These calculated values have been blurred a little, so none is exact

* alpha-Al2O3 (space group R-3c), Y on Al's site next to interstitial O: approximate HSE06 thermodynamic charge transition level (+1/0) from the valence band 1.33 eV
* hafnon, HfSiO4, N on the O site paired with Si substituting for Hf: approximate HSE06 thermodynamic -2/-3 level above the valence band 5.97 eV
* bulk hexagonal BN, silicon on the boron site: approximate HSE06 ε(+1/0) above the valence band maximum 3.09 eV
* 4H-SiC, F_C-P_C pair: approximate HSE06 +1/0 thermodynamic level (from VBM) 2.56 eV